Learned estimates of DFT results for known or invented materials

Calculations on Ni on Al's site in ZnAl10O16 (R3m) with ML-r2SCAN with HSE06 band edges (remark: further charges may be stable) yield an ε(0/-1) − Ev of 2.36 eV.
Calculations on N on S's site in SnS3 (P-421m) with ML-r2SCAN+rVV10 with HSE06 band edges (remark: further charges may be stable) yield an ε(0/-1) − Ev of 0.91 eV.
With ML-HSE06, we obtain for Mg on Al's site in GaAlN2 (P3m1) (remark: further charges may be stable) an ε(0/-1) − Ev of 0.43 eV.
With ML-HSE06, we obtain for a Co atom occupying a Li lattice site in LiSb(PO4)2 (C2/m) (remark: further charges may be stable) an ε(0/-1) − Ev of 4.72 eV.
Calculations on a Mg atom occupying a La lattice site in LaB3O6 (P21/c) with ML-HSE06 (remark: further charges may be stable) yield an ε(0/-1) − Ev of 0.79 eV.
Calculations on Mg vacancy in Cu2MgGeSe4 (I-42m) with ML-r2SCAN with HSE06 band edges (remark: further charges may be stable) yield an ε(0/-1) − Ev of 0.06 eV.
Calculations on a Cu atom occupying a Zn lattice site in ordered Cd0.2Zn0.8Te0.8Se0.2 (Imm2) with ML-HSE06 (remark: further charges may be stable) yield an ε(0/-1) − Ev of 0.28 eV.
Calculations on a vacancy on the Hf sublattice in Hf2RhIrAs2 (Pm) with ML-HSE06 (remark: further charges may be stable) yield an ε(0/-1) − Ev of 0.37 eV.